Machine-learning estimates for materials that may not exist (not simulated directly):

We ran ML-r2SCAN+rVV10 on TbLuBr3 (space group C2/m) (at 300 K) and found that its lattice thermal conductivity in 100 nm grains is 1.4 W/(m K). We ran ML-r²SCAN on lithium orthoniobate (Li3NbO4) (space group #15) (temperature: 300 K) and found that its lattice thermal conductivity in 100 nm grains is 2.5 W/(m K). We ran ML-r2SCAN+rVV10 on Tl2Te3 (space group Pnma) (at 300 K) and found that its lattice thermal conductivity in 100 nm grains is 0.33 W/(m K). We ran ML-r²SCAN on IrNaS (space group #29) (temperature: 300 K) and found that its lattice thermal conductivity in 100 nm grains is 2.5 W/(m K).